ML-r2SCAN gives RhPtBi4 (space group P21/c) a resistivity times mean free path along best axis of 17.6 ×10⁻¹⁶ Ω m².
ML-r2SCAN predicts that Zr3RuZn2 (space group P4/mmm, no. 123) has a resistivity times mean free path along best axis of 35.3 ×10⁻¹⁶ Ω m².
ML-r2SCAN gives La2Sr3Ni4 (space group P21/c) a resistivity times mean free path along best axis of 33.9 ×10⁻¹⁶ Ω m².
ML-r2SCAN predicts that SrIrPdAs2 (space group I-4m2) has a resistivity times mean free path along best axis of 12.8 ×10⁻¹⁶ Ω m².
ML-r2SCAN predicts that Sc3ZnNi2 (space group P4/mmm) has a resistivity times mean free path along best axis of 8.9 ×10⁻¹⁶ Ω m².
ML-r2SCAN gives Hf3NbFe4 (space group P4/mmm) a resistivity times mean free path along best axis of 14.7 ×10⁻¹⁶ Ω m².
ML-r2SCAN predicts that Pt5Al (space group C2/m, no. 12) has a resistivity times mean free path along best axis of 7.7 ×10⁻¹⁶ Ω m².
ML-r2SCAN gives Pt6Ga2Au (space group P-1, no. 2) a resistivity times mean free path along best axis of 10.9 ×10⁻¹⁶ Ω m².
ML-r2SCAN gives AgGa4Al7 (space group P-3m1) a resistivity times mean free path along best axis of 6.77 ×10⁻¹⁶ Ω m².
ML-r2SCAN predicts that BaMg2CoGa (space group P4/mmm, no. 123) has a resistivity times mean free path along best axis of 42.3 ×10⁻¹⁶ Ω m².
ML-r2SCAN gives MgBeGa4 (space group Cmcm, no. 63) a resistivity times mean free path along best axis of 9.7 ×10⁻¹⁶ Ω m².
ML-r2SCAN predicts that GeNb4Te8 (space group Imm2, no. 44) has a resistivity times mean free path along best axis of 38.9 ×10⁻¹⁶ Ω m².
ML-r2SCAN gives Ti2Mn5Ni10Ir3 (space group P31m) a resistivity times mean free path along best axis of 17.0 ×10⁻¹⁶ Ω m².
ML-r2SCAN gives Ca8GaIn2 (space group C2/m, no. 12) a resistivity times mean free path along best axis of 47.1 ×10⁻¹⁶ Ω m².
ML-r2SCAN predicts that PdLiAu4 (space group C2/m, no. 12) has a resistivity times mean free path along best axis of 10.5 ×10⁻¹⁶ Ω m².
ML-r²SCAN+rVV10 gives GaNb4Se8 (space group R-3m) a resistivity times mean free path along best axis of 28.7 ×10⁻¹⁶ Ω m².
ML-r2SCAN gives W3Co (space group Immm, no. 71) a resistivity times mean free path along best axis of 9.3 ×10⁻¹⁶ Ω m².
ML-r2SCAN gives InPt3Cu2 (space group P6/mmm, no. 191) a resistivity times mean free path along best axis of 9.9 ×10⁻¹⁶ Ω m².
ML-r2SCAN predicts that La3Ni8In4 (space group P63mc) has a resistivity times mean free path along best axis of 24.4 ×10⁻¹⁶ Ω m².
ML-r2SCAN predicts that Nb5B6 (space group Cmmm) has a resistivity times mean free path along best axis of 11.4 ×10⁻¹⁶ Ω m².
ML-r2SCAN predicts that Sc2Nb15VW12 (space group P312) has a resistivity times mean free path along best axis of 7.9 ×10⁻¹⁶ Ω m².
ML-r2SCAN gives CePd5Al2 (space group I4/mmm, no. 139) a resistivity times mean free path along best axis of 17.4 ×10⁻¹⁶ Ω m².
ML-r2SCAN predicts that Al3ZnPt24Au8 (space group P-62m, no. 189) has a resistivity times mean free path along best axis of 10.1 ×10⁻¹⁶ Ω m².
ML-r2SCAN gives Co2Ir3Pt2 (space group Cmmm) a resistivity times mean free path along best axis of 5.72 ×10⁻¹⁶ Ω m².
ML-r2SCAN predicts that Sc2HfWC4 (space group P2/m, no. 10) has a resistivity times mean free path along best axis of 24.9 ×10⁻¹⁶ Ω m².
ML-r2SCAN predicts that TaMg6Co (space group P4/mmm, no. 123) has a resistivity times mean free path along best axis of 20.1 ×10⁻¹⁶ Ω m².
ML-r2SCAN predicts that Sc8PTe3Se3 (space group R-3m, no. 166) has a resistivity times mean free path along best axis of 28.7 ×10⁻¹⁶ Ω m².
ML-r2SCAN gives La4N3 (space group I4/mmm, no. 139) a resistivity times mean free path along best axis of 15.1 ×10⁻¹⁶ Ω m².
ML-r2SCAN gives La32SiSn2PdPb (space group R-3m, no. 166) a resistivity times mean free path along best axis of 27.5 ×10⁻¹⁶ Ω m².
ML-r2SCAN gives Ba3SnCu3 (space group P21/m, no. 11) a resistivity times mean free path along best axis of 26.7 ×10⁻¹⁶ Ω m².
ML-r2SCAN gives Ba2BeGaSi2Pd2Pt (space group P4mm, no. 99) a resistivity times mean free path along best axis of 12.6 ×10⁻¹⁶ Ω m².
ML-r2SCAN predicts that In6HgPd25W2 (space group Cmmm, no. 65) has a resistivity times mean free path along best axis of 23.4 ×10⁻¹⁶ Ω m².